These calculated values have been blurred a little, so none is exact

At the approximate DFT-HSE06 level, a W-for-Hf substitution paired with a Ba-for-Hf substitution in m-hafnia shows a (0/+) defect level above the top of the valence band of 0.82 eV.
According to approximate DFT-r2SCAN, migration of the S_{O}–V_{O} pair in θ-aluminum oxide (q=0) (remark: At the highest saddle the closed shell isn't the lowest electronic state) has a migration energy along [0 1 0] of 4.47 eV.